Surrogate-model predictions

Crystal  Method  Remark  Result
P63/mmc TiSe(10-10) on Ia-3 Sc2O3(100)  ML-r²SCAN+rVV10  this method failed a lab check: work of separation  separation work 1.35 J/m2
fcc gold(100) covered by tetragonal MnGa(001)  ML-r²SCAN+rVV10  -  separation work 3.58 J/m2
cubic SnF3(100) covered by tetragonal tungsten disilicide (001)  ML-r²SCAN+rVV10  this method failed a lab check: work of separation  separation work 0.89 J/m2
orthorhombic Pd2B(101) covered by monoclinic Ni3Sn4(001)  ML-r²SCAN+rVV10  -  separation work 2.43 J/m2
rhombohedral manganese titanate (0001) covered by rhombohedral Ca2AsI(0001)  ML-r²SCAN+rVV10  -  separation work 0.29 J/m2
cubic Laves phase ScNi2(110) covered by α-Al(111)  ML-r²SCAN+rVV10  -  separation work 3.81 J/m2
P21/m TaS3(10-1) on P21/c PrCuS2(001)  ML-r²SCAN+rVV10  this method failed a lab check: work of separation  separation work 0.35 J/m2
P-6m2 ZrTe(10-11) on Pnma HfSi(110)  ML-r²SCAN+rVV10  -  separation work 2.49 J/m2
tetragonal zinc germanium phosphide (100) covered by L12 trinickel silicide (100)  ML-r²SCAN+rVV10  this method failed a lab check: work of separation  separation work 2.88 J/m2
hexagonal niobium nitride (10-10) covered by orthorhombic IrGe(011)  ML-r²SCAN+rVV10  -  separation work 1.42 J/m2
cubic hafnium oxide (110) covered by tantalum nitride (11-20) (P-6m2)  ML-r²SCAN+rVV10  this method failed a lab check: work of separation  separation work 3.07 J/m2
cubic Cu3Au(111) covered by monoclinic tantalum diantimonide (10-1)  ML-r²SCAN+rVV10  -  separation work 1.57 J/m2
tetragonal lanthanum copper oxysulfide (001) covered by cubic LuNiSb(100)  ML-r²SCAN+rVV10  -  separation work 1.8 J/m2
I4/mcm CuAl2(101) on Pm-3m YMg(100)  ML-r²SCAN+rVV10  -  separation work 2.64 J/m2
lanthanum scandate (010) covered by potassium(110)  ML-r²SCAN+rVV10  this method failed a lab check: a work of adhesion's change between two substrates  ideal work of separation (W_sep) 0.82 J/m2
trigonal Zr5Te6(10-10) covered by orthorhombic Ir3Si4(100)  ML-r²SCAN+rVV10  -  separation work 1.84 J/m2
K(110) on ZrSiO4(100) (zircon structure)  ML-r²SCAN+rVV10  this method failed a lab check: a work of adhesion's change between two substrates  ideal work of separation (W_sep) 0.68 J/m2
cubic Laves phase PrPt2(111) covered by cubic FeCo(110)  ML-r²SCAN+rVV10  -  separation work 3.63 J/m2
Pm-3n Mo3Ge(100) on Pm-3m MgAg(100)  ML-r²SCAN+rVV10  -  separation work 2.63 J/m2
rhombohedral nickel carbide (10-14) covered by β′-NbRu(101)  ML-r²SCAN+rVV10  -  separation work 4.42 J/m2
rhombohedral barium hexafluorotitanate (01-12) covered by monoclinic HZO(102) [ferroelectric hafnia (210)]  ML-r²SCAN+rVV10  -  separation work 0.88 J/m2
vanadium carbide (110) covered by molybdenum(110)  ML-r²SCAN+rVV10  this method has passed no lab check, and failed one on pairs that react  ideal work of separation (W_sep) 5.42 J/m2
silicon carbide (110) (F-43m) covered by cubic Pd13Te3(100)  ML-r²SCAN+rVV10  this method failed a lab check: work of separation  separation work 3.03 J/m2
fcc rhodium(111) covered by C15 NdMg2(111)  ML-r²SCAN+rVV10  -  separation work 3.86 J/m2
Fd-3m YNi2(110) on R-3m PdCoO2(0001)  ML-r²SCAN+rVV10  -  separation work 5.03 J/m2
rhombohedral cadmium chloride (0001) covered by CsCl-type SmRh(110)  ML-r²SCAN+rVV10  this method failed a lab check: work of separation  separation work 0.91 J/m2
rhombohedral Sb2TeSe2(0001) covered by fcc palladium(111)  ML-r²SCAN+rVV10  this method failed a lab check: work of separation  separation work 1.57 J/m2
P6/mmm YB2(11-20) on Fm-3m Na2S(111)  ML-r²SCAN+rVV10  this method failed a lab check: work of separation  separation work 0.87 J/m2
rhombohedral boron subphosphide (01-12) covered by tetragonal tantalum arsenide (101)  ML-r²SCAN+rVV10  this method failed a lab check: work of separation  separation work 2.67 J/m2
fcc copper(110) covered by Chevrel-phase Mo3Te4(01-12)  ML-r²SCAN+rVV10  -  separation work 1.28 J/m2
cubic indium phosphide (110) covered by cubic ScPt(110)  ML-r²SCAN+rVV10  this method failed a lab check: work of separation  separation work 1.95 J/m2
rhombohedral arsenic(0001) covered by L12 NbRh3(100)  ML-r²SCAN+rVV10  -  separation work 2.57 J/m2